Wherever a method is named below, the value is a machine-learned estimate of what it would give, not a calculation or measurement. Some random noise has been added.

If surrogate HSE06 is used for the nearest-neighbour configuration of Br occupying one As site and a single Sn atom replacing Ga in In0.5Ga0.5As, with In and Ga in alternate (001) planes (the real alloy is mostly random), the resulting complex binding energy (sum of the two neutral formation energies minus that of the neutral pair) is 0.5 eV.
Our surrogate r2SCAN estimate of the separation energy per unit area (after relaxation, impurity kept on the side that minimizes the energy) for an interface holding N impurities at 1.2e15 cm⁻² between Sb(0001) and tugarinovite-type WO2(111) (remark: not checked against measurements) is 0.1 J/m2.
For Ti at an interstitial site at the Si(111) face beneath a layer of Mo3Ge (A15) (remark: an idealized interface), we find the surrogate r2SCAN interfacial dopant segregation energy to be -2.1 eV.
Q: What is the surrogate r2SCAN interface segregation energy for an extra Fe atom between lattice sites at the interface of Ge(001) with an overlayer of Sn (remark: an idealized interface)? A: -2.3 eV.
What does surrogate r2SCAN give for the interface segregation energy of an interstitial Li atom at the buried interface of amorphous Al2Mg2O5-covered Si(001) (remark: an idealized interface; a learned potential made the glass)? -1.5 eV.
Here the neutral binding energy (referenced to the two isolated neutral defects, positive if pairing is favoured) for the F_i defect directly beside Ta on a host lattice site in silicon is given by surrogate HSE06 as 1.88 eV.
Next is an extra Sc atom between lattice sites in the first coordination shell of one vanadium atom in an interstitial position in SiGe, ordered as zinc blende (the real alloy is random), where surrogate HSE06 puts the pair binding energy (energy of the isolated neutral defects minus that of the neutral pair) at 0.91 eV.
Question: For bixbyite Sc2O3 containing interstitial Mn and a single H interstitial as nearest neighbours (remark: all defects neutral), what is the pair binding energy in surrogate HSE06? Answer: 0.79 eV.
Note that the surrogate r2SCAN work of adhesion (energy per area to part the interface into relaxed surfaces, leaving the impurity where the energy is lower) for Ag(111) on Nb2O5(111) (B-type pentoxide structure) with O at a coverage of 1/4 ML between them (remark: not checked against measurements) is 0.9 J/m².
The entry for SiGe (F-43m) containing one Ni atom in an interstitial position and the W interstitial as nearest neighbours records the surrogate HSE06 neutral binding energy (referenced to the two isolated neutral defects, positive if pairing is favoured) as 1.2 eV.
Checked the surrogate r2SCAN interfacial segregation energy for interstitial Hf placed at the Sc-on-Si(001) interface (remark: an idealized interface) and got -2.02 eV.
With surrogate HSE06, the neutral-pair binding energy (positive when the pair is more stable than its separate neutral parts) for Te at a site normally held by O and the Al vacancy side by side in Al2O3 (C2/m) is 6.67 eV.
Next is the Si_Ge substitutional defect and Hf on the Ge sublattice on neighbouring sites in Ge (remark: all defects neutral), where surrogate HSE06 puts the pair binding energy at 0.2 eV.
Entry for interstitial Ag at the interface of Ti on SiGe(110) (remark: an idealized interface): surrogate r2SCAN dopant segregation energy (positive if the dopant prefers the semiconductor interior to every interface site) = -2.3 eV.
What does surrogate r2SCAN give for the film-substrate work of separation (including relaxation, with the impurity remaining on the surface where it is more stable) of a layer of Ga(010) on a substrate of fluorite-type NiSi2(110) with Cr at 1 monolayer coverage sandwiched between them (remark: not checked against measurements)? about 2.3 J/m2.
In surrogate HSE06, the neutral-pair binding energy (positive when the pair is more stable than its separate neutral parts) associated with the Cl interstitial and Bi on the O sublattice in adjacent positions in the Ga2O3 lattice is 0.5 eV.
